Estimated by a model fitted to DFT

{"formula": "Mg-terminated MgB₂(0001)–Hf(0001) interface", "xc": "ML-estimated r²SCAN+rVV10", "remark": "this method has passed no lab check, and failed one on pairs that react", "interfacial cleavage energy [J/m^2]": 2.7}
{"formula": "Fm-3m PtIn2(111) on P-4m2 AlInP2(100) [zincblende (110)]", "xc": "ML-estimated r²SCAN+rVV10", "remark": "this method failed a lab check: work of separation", "work of separation (WoS) [J/m^2]": 1.1}
{"formula": "Mo₃Al₂C(110)/ScAlO₃(100) interface", "xc": "ML-estimated r²SCAN+rVV10", "remark": "this method failed a lab check: work of separation", "work of separation (WoS) [J/m^2]": 2}
{"formula": "P63/mmc La(0001) on P6422 TaSi2(10-10)", "xc": "ML-estimated r²SCAN+rVV10", "work of separation (WoS) [J/m^2]": 3}